Surrogate-model predictions for known or invented materials

Within ML-r²SCAN+U and PBEsol+U, CaYCrTcO₆ [P2₁] is found to have a static dielectric constant ε_0 of 20.